Estimates, from a fitted model

Columns: ML-estimated dielectric constant; ML-estimated heat of formation [eV/atom]
Ba2YbNb0.85Ta0.15Ce0.018O6.036, 34.1 -3.47
Rb2CoO2, 8.1 -1.39
Se2PBrO4 (space group Ama2), 6.5 -1.21
K2Tm3Ta3O13, 23.3 -3.32
CaB4S7, 11.3 -0.86
CrAgBiTeO8, 21.6 -1.23
AuF2, 5.8 -1.01
Ba2TbTa0.03Nb0.97Ce0.018O6.036, 41.1 -3.41